None of the values below was calculated or measured; each is a machine-learned estimate of what the named method would yield. Some random noise has been added.

Estimated relaxed work of adhesion for an interface holding manganese at an areal density of 4.1 nm^-2 between Co (0001) and AlN (10-10) (remark: this method failed its lab check) (ML-predicted r²SCAN+rVV10): about 2.42 J/m2.
In ML-predicted r²SCAN+rVV10, the relaxed interfacial work of separation associated with Sn (100)/rock salt-structured TaN (001) with carbon at a coverage of 1/3 ML between film and substrate (remark: this method has passed no lab check, and failed one on pairs that react) is 1.3 J/m2.
For the relaxed adhesion energy (work per area to split the interface, minimized over which surface keeps the impurity) of a layer of Mo (110) on a substrate of quartz-structured SiO2 (0001) with 8.5e14 atoms/cm² of chromium sandwiched between them (remark: this method failed a lab check: a work of adhesion's change between two substrates), ML-predicted r²SCAN+rVV10 yields 0.42 J/m2.
For the Pd (001)-on-baddeleyite-structured ZrO2 (-111) interface carrying 13.5 manganese atoms per square nanometre (remark: this method failed a lab check: a work of adhesion's change between two substrates), the ML-predicted r²SCAN+rVV10 work of separation (relaxed, with the impurity staying on whichever surface gives the lower energy) is about 2.28 J/m2.
Method: ML-predicted r²SCAN; property: work of separation (relaxed separated slabs minus the joined interface, per unit area, with the impurity on its preferred side); structure: the Ag (111)/VN (001) stack with 6.0 atoms/nm² of sulfur between the layers (remark: not checked against measurements); value: 0.9 J/m2.
The ML-predicted r²SCAN+rVV10 data give the work of separation after relaxation for ZrSiO4 (100) covered first with 6.3 boron atoms per square nanometre and then with Co (0001) (remark: this method failed a lab check: a work of adhesion's change between two substrates) as 1.0 J/m2.
The value we adopt for the ML-predicted r²SCAN+rVV10 relaxed work of separation (impurity left on the energetically preferred surface) of NiAl (110) on ZrC (001) with chlorine at 1/4 monolayer coverage between them (remark: this method has passed no lab check, and failed one on pairs that react) is about 0.60 J/m2.
Method: ML-predicted r²SCAN; property: relaxed adhesion energy (work per area to split the interface, minimized over which surface keeps the impurity); structure: the In (101)/NaF (001) interface after the addition of 4.4e14 oxygen atoms per square centimetre (remark: not checked against measurements); value: about 0.5 J/m2.
The ML-predicted r²SCAN prediction for the interfacial work of separation of baddeleyite-structured HfO2 (111) covered first with a sheet density of 1.0e15 nitrogen atoms per cm² and then with Cr (110) (remark: not checked against measurements) is 1.0 J/m2.
